# Estimates from a network trained on simulations (not first-principles results)

According to ML-r²SCAN+rVV10, amorphous Si0.62H0.38 (mass density 2.090 g cm⁻³) (remark: a learned potential made the glass) has a Young modulus of 77 GPa.

According to ML-r²SCAN+rVV10, amorphous Ge13Mg41Se46 (remark: a learned potential made the glass) has a Young modulus of 45.8 GPa.

At the ML-r²SCAN level, Fe81P19 glass (remark: a learned potential made the glass; the modulus is about 15% above a fully relaxed glass's) shows a Young modulus of 148 GPa.

According to ML-r²SCAN+rVV10, amorphous H39W61 (mass density 1.820 g cm⁻³) (remark: a learned potential made the glass) has a Young modulus of 181 GPa.

According to ML-r²SCAN+rVV10, amorphous Ti0.63Pb0.37O1.63 (remark: a learned potential made the glass) has a Young modulus of 66 GPa.

At the ML-r²SCAN+rVV10 level, amorphous Ta0.81Si0.19O2.405 (remark: a learned potential made the glass) shows a Young modulus of 85 GPa.

At the ML-r²SCAN+rVV10 level, amorphous P24Se76 (remark: a learned potential made the glass) shows a Young modulus of 13.7 GPa.

At the ML-r²SCAN+rVV10 level, amorphous Si80Ca20 oxynitride with 23% N (remark: a learned potential made the glass) shows a Young modulus of 94 GPa.

At the ML-r²SCAN+rVV10 level, amorphous Ta55Ga18Hf16Ge11 oxide (remark: a learned potential made the glass) shows a Young modulus of 94 GPa.

At the ML-r²SCAN+rVV10 level, amorphous Hf0.79Ge0.21O2 (remark: a learned potential made the glass) shows a Young modulus of 132 GPa.

At the ML-r²SCAN level, Co78Zr22 glass (remark: a learned potential made the glass; the modulus is about 15% above a fully relaxed glass's) shows a Young modulus of 133 GPa.

At the ML-r²SCAN+rVV10 level, amorphous As14Ge40Sn4Te42 (remark: a learned potential made the glass) shows a Young modulus of 30.3 GPa.

At the ML-r²SCAN level, amorphous Pt79B7Al11Cr3 (remark: a learned potential made the glass; the modulus is about 15% above a fully relaxed glass's) shows a Young modulus of 113 GPa.

According to ML-r²SCAN, amorphous Fe71Co15B14 (remark: a learned potential made the glass; the modulus is about 15% above a fully relaxed glass's) has a Young modulus of 164 GPa.

According to ML-r²SCAN, amorphous Mg45Ir47Fe8 (remark: a learned potential made the glass; the modulus is about 15% above a fully relaxed glass's) has a Young modulus of 105 GPa.

According to ML-r²SCAN, Co73Li18Si2Ti7 glass (remark: a learned potential made the glass; the modulus is about 15% above a fully relaxed glass's) has a Young modulus of 113 GPa.

At the ML-r²SCAN level, Ta19W81 glass (remark: a learned potential made the glass; the modulus is about 15% above a fully relaxed glass's) shows a Young modulus of 213 GPa.

At the ML-r²SCAN+rVV10 level, amorphous Mo43N27Zr30 (mass density 2.998 g cm⁻³) (remark: a learned potential made the glass) shows a Young modulus of 247 GPa.

According to ML-r²SCAN+rVV10, amorphous Ge39S18Si17Ti26 (remark: a learned potential made the glass) has a Young modulus of 93 GPa.

At the ML-r²SCAN level, Fe68Nb32 glass (remark: a learned potential made the glass; the modulus is about 15% above a fully relaxed glass's) shows a Young modulus of 135 GPa.

At the ML-r²SCAN+rVV10 level, amorphous Si0.73Ba0.21La0.06OxNy (N/(N+O) = 0.16) (remark: a learned potential made the glass) shows a Young modulus of 72 GPa.

At the ML-r²SCAN+rVV10 level, amorphous In0.94Ba0.06O1.47 (remark: a learned potential made the glass) shows a Young modulus of 101 GPa.

At the ML-r²SCAN level, amorphous Co60Fe20Ta20 (remark: a learned potential made the glass; the modulus is about 15% above a fully relaxed glass's) shows a Young modulus of 168 GPa.

According to ML-r²SCAN+rVV10, amorphous As45Se28Zr27 (remark: a learned potential made the glass) has a Young modulus of 47.7 GPa.